Approximate values from a learned model for possibly hypothetical materials (not first-principles results):

Compound	Symmetry	Functional	ε2^inter(1.25 eV)
In2Co7SiSnAs5	Fmm2	ML-r2SCAN	28.3
MgAl3Pd4Au4	P4/mmm	ML-r2SCAN	11.9
Sr2Te2As2PdPt	P4_2/nmc	ML-r2SCAN	12.1
Sr2Ga3Ge	Fmmm	ML-r2SCAN	9.8
Pd8InP2	C2/m	ML-r2SCAN	27.9
TaCo2Cu	P4/mmm	ML-r2SCAN	41.0
Sr2Y2Cu6Ge2Au	Cmmm	ML-r2SCAN	23.4
HfNbN2	Fd-3m	ML-r2SCAN	33.1